Estimates for ideal, clean interfaces

Q: What does surrogate r²SCAN+rVV10 give for Pnma Co₂Si(001) with a Fm3̄m Au(110) overlayer?
A: The W_sep is 2.8 J/m^2.